Estimated by a model fitted to DFT

* Fm-3m ZrN(100) on R-3 Y6WO12(11-20): estimated r2SCAN+rVV10 (remark: this method failed a lab check: work of separation) W$_{sep}$ 1.31 J/m2
* film of B2 PrMg(100) on orthorhombic TiGe$_2$(111): estimated r2SCAN+rVV10 W$_{sep}$ 2.5 J/m2
* film of orthorhombic Pd$_7$Se$_4$(010) on bcc Mo(100): estimated r2SCAN+rVV10 W$_{sep}$ 3.88 J/m2
* film of hexagonal Hf$_5$Ge$_3$(10-10) on rhombohedral KHoS$_2$(10-14): estimated r2SCAN+rVV10 (remark: this method failed a lab check: work of separation) W$_{sep}$ 1.66 J/m2
* Imm2 Cu2GeTe3(010) on P41212 SiO2(100): estimated r2SCAN+rVV10 (remark: this method failed a lab check: work of separation) W$_{sep}$ 1.19 J/m2
* film of tetragonal Pr$_2$O$_2$Te(103) on emplectite BiCuS$_2$(001): estimated r2SCAN+rVV10 W$_{sep}$ 0.79 J/m2
* film of tetragonal Ba$_2$Nb$_5$O$_9$(001) on trigonal Ta$_2$C(01-11): estimated r2SCAN+rVV10 W$_{sep}$ 2.16 J/m2
* film of tetragonal CrO$_2$(110) on WC-type MoP(10-11): estimated r2SCAN+rVV10 W$_{sep}$ 2.42 J/m2
* F-43m AlP(110) on Fdd2 PdF4(100): estimated r2SCAN+rVV10 W$_{sep}$ 4.08 J/m2
* Nb(110) coating on TiO2-ended SrTiO$_3$(001): estimated r2SCAN+rVV10 (remark: this method failed a lab check: a work of adhesion's change between two substrates) W$_{sep}$ 2.76 J/m2
* film of anti-Ruddlesden-Popper Ca$_4$P$_2$O(001) on cubic CaSe(100): estimated r2SCAN+rVV10 W$_{sep}$ 0.62 J/m2
* film of Td-WTe$_2$(001) on cubic AgBr(111): estimated r2SCAN+rVV10 (remark: this method failed a lab check: work of separation) W$_{sep}$ 0.41 J/m2
* film of tetragonal Ta$_5$Ge$_3$(101) on monoclinic Pd$_5$B$_2$(100): estimated r2SCAN+rVV10 W$_{sep}$ 4.03 J/m2
* film of bcc Cr(110) on α-Al(111): estimated r2SCAN+rVV10 W$_{sep}$ 3.8 J/m2
* film of hexagonal Pt$_2$Si$_3$(0001) on hexagonal Ru$_7$B$_3$(10-10): estimated r2SCAN+rVV10 W$_{sep}$ 3.98 J/m2
* Fm-3m ThN(111) on P3121 IrGe4(10-11): estimated r2SCAN+rVV10 W$_{sep}$ 3.32 J/m2
* film of cubic ScPt$_3$(110) on hexagonal Ti(10-10): estimated r2SCAN+rVV10 W$_{sep}$ 5.76 J/m2
* film of rhombohedral KSmS$_2$(10-14) on zinc-blende ZnTe(110): estimated r2SCAN+rVV10 W$_{sep}$ 0.38 J/m2
* Fm-3m Au(100) on F-43m BeSe(100): estimated r2SCAN+rVV10 (remark: this method failed a lab check: work of separation) W$_{sep}$ 1.08 J/m2
* film of cubic CuI(110) on orthorhombic BaZnF$_4$(010): estimated r2SCAN+rVV10 W$_{sep}$ 0.36 J/m2
* NiAl(110) coating on WO$_3$(001): estimated r2SCAN+rVV10 (remark: this method failed a lab check: a work of adhesion's change between two substrates) W$_{sep}$ 1.16 J/m2
* Cmcm YGe3(001) on Fdd2 Y3Ge5(011): estimated r2SCAN+rVV10 W$_{sep}$ 1.72 J/m2
* film of rhombohedral CsICl$_2$(10-11) on trigonal SiO$_2$(10-10): estimated r2SCAN+rVV10 W$_{sep}$ 1.15 J/m2
* film of trigonal Ho$_2$O$_2$Se(0001) on hexagonal BN(0001): estimated r2SCAN+rVV10 W$_{sep}$ 0.26 J/m2
* I41md NbP(101) on P63/mmc C(0001): estimated r2SCAN+rVV10 W$_{sep}$ 0.36 J/m2
* film of hexagonal MnBi(10-10) on C40 TaGe$_2$(10-10): estimated r2SCAN+rVV10 W$_{sep}$ 1.8 J/m2
* film of hexagonal NdGa$_2$(10-11) on α-Pt$_2$Si(100): estimated r2SCAN+rVV10 W$_{sep}$ 2.85 J/m2
* I41md TaP(101) on Fd-3m NdMg2(110): estimated r2SCAN+rVV10 W$_{sep}$ 2.85 J/m2
* film of monoclinic Hf$_2$Te(001) on cubic CaO(100): estimated r2SCAN+rVV10 (remark: this method failed a lab check: work of separation) W$_{sep}$ 0.63 J/m2
* film of hexagonal LaSeF(0001) on hexagonal WSe$_2$(0001): estimated r2SCAN+rVV10 W$_{sep}$ 0.21 J/m2
* film of orthorhombic RuB$_2$(100) on cubic CdTe(111)A: estimated r2SCAN+rVV10 (remark: this method failed a lab check: work of separation) W$_{sep}$ 1.18 J/m2
* film of orthorhombic YGe$_3$(001) on orthorhombic Na$_2$PtO$_2$(011): estimated r2SCAN+rVV10 (remark: this method failed a lab check: work of separation) W$_{sep}$ 0.84 J/m2